Surrogate-model predictions

With ML-estimated r²SCAN+rVV10, we obtain for Pd2B(101) [Pnnm] with a Ta(110) [Im-3m] overlayer an ideal work of separation of 4.6 J m⁻².